Output of a DFT surrogate (not first-principles results):

ML-r2SCAN+D3 run on germanium-silicon-antimony-selenium glass (37 at.% Ge, 18 at.% Si, 21 at.% Sb and 24 at.% Se) (remark: a learned potential made the glass) finished: estimated energy gap excluding band tails = 1.2 eV
ML-DFT (r2SCAN) run on Zr31.7Mg2.4O65.9 glass (remark: a learned potential made the glass) finished: static dielectric constant = 24
ML-DFT (r2SCAN) run on SbBrF2 [Pca21] finished: hole effective mass = 2.4 mₑ
ML-DFT (r2SCAN) run on RbOH·H2O [P21/c] finished: high-frequency dielectric constant = 2.3
ML-r2SCAN on a learned potential's paths run on V3MoRh2 [Cmmm], Va_{Rh} migration, path: the easiest finished: migration energy barrier = 1.8 eV
ML-DFT (r2SCAN) run on AlF3 [P42/mnm] finished: G = 72 GPa
ML-DFT (r2SCAN) run on Sn7SiO16 (01-2) surface [P1] finished: surface formation energy = 1.3 J m⁻²
ML-HSEsol run on LaDy3C3 [R3c] (remark: without LO-TO splitting) finished: highest-frequency Γ mode without LO–TO splitting = 605 1/cm
ML-DFT (r2SCAN) run on NdTe5 [P21/m] finished: G = 10 GPa
ML-DFT (r2SCAN) run on cobalt-aluminum-hafnium glass (58 at.% Co, 33 at.% Al and 9 at.% Hf) (remark: a learned potential made the glass; the modulus is about 15% above a fully relaxed glass's) finished: E = 150 GPa
ML-hybrid DFT (HSE06) run on HgAl2S4 [P-1] finished: high-frequency dielectric constant = 5.2
ML-r2SCAN+rVV10 with HSE06 band edges run on KLaTe2 (0001) [R-3m]/FeP2 (001) [Pnnm] heterojunction, lattice match 2 finished: valence band discontinuity ΔE_v (positive if higher in KLaTe2) = 0.8 eV
ML-DFT (r2SCAN) run on CaSO4 [P3121], (10-14) surface finished: surface formation energy = 0.4 J m⁻²
ML-DFT (r2SCAN) run on iron-cobalt-boron glass (59 at.% Fe, 7 at.% Co and 34 at.% B) (remark: a learned potential made the glass) finished: mass density = 7.2 g/cm³
ML-DFT (r2SCAN) run on Po2Bi2Sb6S9 [P21/c] finished: estimated energy band gap = 0.9 eV
ML-r2SCAN, quasi-harmonic to first order run on WSb2O6 [C2/m] finished: mean linear thermal expansion coefficient at 300 K from r2SCAN = 11 ×10⁻⁶ K⁻¹